Estimates for ideal, clean interfaces

With ML-r2SCAN+rVV10, we obtain for the α-GaGeTe (0001)/orthorhombic Ag2O3 (110) interface a work of separation of 1.2 J/m².
Calculations on C2 Ni5Ge3(100) on P42/mnm FeF2(001) with ML-r2SCAN+rVV10 (remark: this method failed a lab check: work of separation) yield a work of separation of 1.4 J/m².
Calculations on the cubic SrHg (110)/monoclinic In6S7 (100) interface with ML-r2SCAN+rVV10 (remark: this method failed a lab check: work of separation) yield a work of separation of 1.7 J/m².
With ML-r2SCAN+rVV10, we obtain for the hexagonal CuS (0001)/body-centered cubic K (111) interface a work of separation of 1.4 J/m².
With ML-r2SCAN+rVV10, we obtain for Pm-3m MgAu(110) on Fd-3m MgAl2O4(110) (remark: this method failed a lab check: work of separation) a work of separation of 1.4 J/m².
Calculations on the cubic Ta3Al2C (110)/tetragonal RuIn3 (101) interface with ML-r2SCAN+rVV10 (remark: this method failed a lab check: work of separation) yield a work of separation of 3.2 J/m².
With ML-r2SCAN+rVV10, we obtain for Ag(111) on YB2(10−11) (aluminium diboride structure) (remark: this method has passed no lab check, and failed one on pairs that react) a work of separation of 2 J/m².
With ML-r2SCAN+rVV10, we obtain for the trigonal BaZnO2 (10-10)/hexagonal Al5C3N (0001) interface a work of separation of 1.8 J/m².
Calculations on the orthorhombic SrZrO3 (001)/γ-Mg2GeO4 (110) interface with ML-r2SCAN+rVV10 yield a work of separation of 3.1 J/m².
Calculations on the cubic FeCo (110)/tetragonal Sr2Nb5O9 (001) interface with ML-r2SCAN+rVV10 yield a work of separation of 2.1 J/m².
Calculations on the Ni2Si (210)–Ca (001) interface with ML-r2SCAN+rVV10 (remark: this method has passed no lab check, and failed one on pairs that react) yield a work of separation of 2.3 J/m².
With ML-r2SCAN+rVV10, we obtain for Au(001) on SrMoO3(110) (cubic perovskite structure) (remark: this method has passed no lab check, and failed one on pairs that react) a work of separation of 1.4 J/m².
With ML-r2SCAN+rVV10, we obtain for the hexagonal Zr5Ge3 (0001)/trigonal BaMg2As2 (0001) interface (remark: this method failed a lab check: work of separation) a work of separation of 2.3 J/m².
Calculations on P63/mmc Ru(10-10) on Pnma YF3(010) with ML-r2SCAN+rVV10 (remark: this method failed a lab check: work of separation) yield a work of separation of 0.6 J/m².
Calculations on Cmcm TiSi2(021) on P63/mmc Pt2Si3(0001) with ML-r2SCAN+rVV10 yield a work of separation of 2.6 J/m².
Calculations on the hexagonal NiSb (10-11)/rhombohedral PdCoO2 (01-12) interface with ML-r2SCAN+rVV10 yield a work of separation of 1.9 J/m².
Calculations on the tetragonal NbP (001)/tetragonal Ga2AsP (100) [zincblende (110)] interface with ML-r2SCAN+rVV10 (remark: this method failed a lab check: work of separation) yield a work of separation of 2.9 J/m².
Calculations on the α-W (110)/rhombohedral NiS (11-20) interface with ML-r2SCAN+rVV10 yield a work of separation of 3.6 J/m².
With ML-r2SCAN+rVV10, we obtain for Cu3Au(111) on Li2CO3(001) (zabuyelite structure) (remark: this method failed a lab check: a work of adhesion's change between two substrates) a work of separation of 0.5 J/m².
Calculations on the cubic Ca (110)/rhombohedral CuRhO2 (10-14) interface with ML-r2SCAN+rVV10 (remark: this method failed a lab check: work of separation) yield a work of separation of 4.7 J/m².
With ML-r2SCAN+rVV10, we obtain for the Zr-ended ZrB2 (0001)–Sr (111) interface (remark: this method has passed no lab check, and failed one on pairs that react) a work of separation of 1.7 J/m².
Calculations on CoAl(110) on Bi2O3(010) (bismite structure) with ML-r2SCAN+rVV10 (remark: this method failed a lab check: a work of adhesion's change between two substrates) yield a work of separation of 1.2 J/m².
Calculations on the β-gallia-structured Ga2O3 (100)–Nb (110) interface with ML-r2SCAN+rVV10 (remark: this method failed a lab check: a work of adhesion's change between two substrates) yield a work of separation of 1.7 J/m².
Calculations on the tetragonal NbPd3 (001)/rock-salt ThGe (100) interface with ML-r2SCAN+rVV10 yield a work of separation of 3 J/m².